# Estimates from a network trained on simulations for known or invented materials (not first-principles results)

Formula, Space group, Theory, Remark, Maximum zone-center phonon frequency (no LO-TO splitting) [cm-1]
La2TiVS6, P21/c, ML-DFT (r2SCAN), without LO-TO splitting, 360